Approximate values: calculated results with some random noise added.

With the approximate DFT-r2SCAN functional, the binding energy (positive if bound) for P(In)^{×} + Sn(In)^{•} ⇌ (P(In)-Sn(In))^{•} for a phosphorus antisite on the indium site next to tin replacing indium (PIn–SnIn) in zinc-blende indium phosphide (F-43m, No. 216) works out to about 0.38 eV.
With the approximate DFT-HSE06 functional, the binding energy (positive if bound) for Fermi level at the host's own trapped hole's level for an oxygen–strontium divacancy (VO–VSr) in tetragonal strontium titanate (I4/mcm, No. 140) (remark: sensitive to the host's soft mode; the perfect host can distort, which the reference lacks; the host may rearrange around v_O–v_Sr(+2); the host may rearrange around v_Sr(0)) works out to 0.58 eV.
Going by approximate PBE0, the binding energy (positive if bound) for Sc(Hf)′ + Si(Hf)′ ⇌ (Sc(Hf)-Si(Hf))′′ for Sc on Hf's site next to Si on Hf's site in HfZrO4 (Pc, an ordered alloy) (remark: some electrons of Sc_Hf–Si_Hf(-2) may be the host's own) should be -0.18 eV.
Using approximate DFT-HSE06, we find that the binding energy (positive if bound) for H(i)^{•} + H(i)^{•} ⇌ (H(i)-H(i))^{••} for a hydrogen interstitial defect next to a hydrogen interstitial defect (H(i)–H(i)) in rutile germanium dioxide (P4_2/mnm, No. 136) is about 0.1 eV.
The entry for tellurium at a substitutional site next to an oxygen interstitial defect (Te(Si)–O(i)) in diamond cubic silicon records the approximate DFT-r2SCAN binding energy (positive if bound) for Te(Si)^{•} + O(i)^{×} ⇌ (Te(Si)-O(i))^{•} as about -0.08 eV.
With exchange and correlation described by approximate PBE0, the binding energy (positive if bound) for Mg(Zr)^{×} + Y(Zr)′ ⇌ (Mg(Zr)-Y(Zr))′ for magnesium replacing zirconium next to yttrium replacing zirconium (MgZr–YZr) in monoclinic zirconia (P2_1/c, No. 14) is about 0.20 eV.
The binding energy (positive if bound) for Li(Zn)^{×} + Li(Zn)^{×} ⇌ (Li(Zn)-Li(Zn))^{×} obtained with approximate DFT-HSE06 for lithium replacing zinc next to lithium replacing zinc (LiZn–LiZn) in B4 zinc oxide (remark: a level of Li_Zn(0) may be missing; Li_Zn probably holds its hole too weakly here) is about 0.13 eV.
The approximate DFT-HSE06 functional places the binding energy (positive if bound) for Fermi energy at the valence band edge for carbon replacing nitrogen next to phosphorus replacing silicon (CN–PSi) in sinoite (disilicon dinitride oxide) at about 0.0 eV.
Approximate DFT-HSE06 | lanthanum replacing hafnium next to yttrium replacing zirconium (LaHf–YZr) in ordered Hf0.5Zr0.5O2 (Pc, No. 7, an ordered alloy) (remark: the host may rearrange around La_Hf–Y_Zr(+2); the host may rearrange around La_Hf(+1); the host may rearrange around Y_Zr(+1)) | binding energy (positive if bound) for La(Hf)^{•} + Y(Zr)^{•} ⇌ (La(Hf)-Y(Zr))^{••} | about 0.73 eV
For aluminum replacing indium next to molybdenum replacing indium (AlIn–MoIn) in bixbyite indium oxide (Ia-3, No. 206), the binding energy (positive if bound) for Al(In)^{×} + Mo(In)^{••} ⇌ (Al(In)-Mo(In))^{••} at the approximate PBE0 level of theory is about 0.1 eV.
According to approximate DFT-HSE06, the binding energy (positive if bound) for Si(La)′ + O(i)′′ ⇌ (Si(La)-O(i))′′′ for silicon replacing lanthanum next to interstitial oxygen (Si(La)–O(i)) in hexagonal lanthanum oxide (P-3m1, No. 164) (remark: the host may rearrange around Si_La–O_i(-3)) equals 0.58 eV.
With approximate DFT-HSE06, the binding energy (positive if bound) for Fermi energy at mid-gap for aluminum replacing zirconium next to tantalum replacing zirconium (AlZr–TaZr) in m-zirconia is 0.34 eV.
